These calculated values have been blurred a little, so none is exact

crystal, case, method, binding energy of the 0 complex [eV]
ferroelectric orthorhombic HfO2, Al on Hf's site next to Y on Hf's site, approximate HSE06, 1.82